A fitted model's guesses for known or invented materials (not first-principles results).

According to ML-r2SCAN, Ir5Sc2Pr3 (P-4m2, no. 115) has an average linear thermal expansivity at room temperature of 8.9 10⁻⁶/K.

According to ML-r²SCAN+rVV10, the Cu(111)/YNbO4(010) interface (remark: this method failed a lab check) has a work of separation of 0.70 J/m^2.